Machine-learning estimates for known or invented materials (not simulated directly).

When crystalline Pb3TiC4 on amorphous Al2O3 is calculated with ML-r²SCAN (remark: a learned potential made the glass), the unrelaxed work of adhesion is 0.77 J/m^2.